This document contains no calculations or measurements, only machine-learned estimates of what each named method would give. Some random noise has been added.

The ML-HSE06 result for the defect binding energy (pair and separate parts all uncharged, positive means bound) of the first-neighbour pair formed by a single Ru interstitial and Ni occupying one Si site in Si (Fd-3m) is about 1.6 eV.
When Tl(0001) in contact with sinoite-type Si2N2O(110) across an interface containing 8.9e14 C atoms per square centimetre (remark: not checked against measurements) is treated with ML-r2SCAN, the interfacial work of separation (both surfaces relaxed, impurity retained by the one that binds it more strongly) is about 0.8 J/m2.
For a system consisting of Ta(110)/N-ended ε-Fe2N-type Ta2N(11-21) with 0.15 ML of Si between film and substrate (remark: this method has passed no lab check, and failed one on pairs that react), the ML-r2SCAN+rVV10 work of adhesion (energy per area to part the interface into relaxed surfaces, leaving the impurity where the energy is lower) is 3.75 J/m².
For reference, the ML-r2SCAN segregation energy (negative when the best interface site is more stable than a site inside the semiconductor) for the ScGe/Si(001) heterointerface hosting one Co atom in an interstitial position (remark: an idealized interface) is -1.6 eV.
For the neutral-pair binding energy (positive when the pair is more stable than its separate neutral parts) of an extra C atom between lattice sites and the Au_i defect in adjacent positions in the germanium lattice, ML-HSE06 yields 1.5 eV.
When substitutional C on the Si site at the interface of V3Ge (relaxed from COD 1538974) on Si(001) (remark: an idealized interface) is treated with ML-r2SCAN, the interface segregation energy (lowest-energy interface site minus semiconductor bulk site) is about -1.4 eV.
Within ML-HSE06, the pair stabilization energy (energy saved by combining two neutral defects into a neutral complex) for H at an interstitial site and interstitial S in adjacent positions in the SiGe, ordered as zinc blende (the real alloy is random) lattice comes to about 0.9 eV.
As for Cd substituting for Si and a single Ge atom replacing Si in adjacent positions in the silicon lattice, the pair binding strength (energy by which the neutral pair lies below its separate neutral constituents) with ML-HSE06 comes out at about 0.90 eV.
Evaluating the relaxed film-substrate work of separation for the Fe(110)-on-PdCoO2(01-12) (delafossite structure) interface carrying N at 1/2 monolayer coverage (remark: this method has passed no lab check, and failed one on pairs that react) with ML-r2SCAN+rVV10 gives about 1.7 J/m2.
Within ML-HSE06, the pair dissociation energy (energy needed to split the neutral pair into isolated neutral defects) for substitutional Ru on the Si site next to Ru substituting for Si in SiGe, ordered as zinc blende (the real alloy is random) comes to 0.06 eV.
The ML-r2SCAN segregation energy for the amorphous Ti0.8Si0.2O2/SiGe(001) heterointerface hosting Sb occupying one Si site (remark: an idealized interface; a learned potential made the glass) is -0.4 eV.
The value we adopt for the ML-r2SCAN+rVV10 relaxed separation work of Ag(001) in contact with BaF2(111) (fluorite structure) across an interface containing a sheet density of 1.2e15 Cl atoms per cm² (remark: this method failed a lab check: a work of adhesion's change between two substrates) is 0.21 J/m2.
[ML-HSE06] The neutral-pair binding energy (positive when the pair is more stable than its separate neutral parts) for the Zr_i defect in the first coordination shell of one Bi atom in place of a host O atom in Sc2O3 is about 4.00 eV.
For Pb(111) on Ti-ended 211 MAX-type Ti2AlC(0001) with Cl at 11.0 atoms per nm² between them (remark: not checked against measurements), the ML-r2SCAN relaxed separation work (lower of the values for leaving the impurity on the film or on the substrate) is 0.1 J/m2.
The ML-r2SCAN functional places the work of separation (relaxed separated slabs minus the joined interface, per unit area, with the impurity on its preferred side) for Co(0001) deposited over C at 6.0 atoms per nm² on Al-ended 211 MAX-type V2AlC(0001) (remark: not checked against measurements) at 3.8 J/m2.
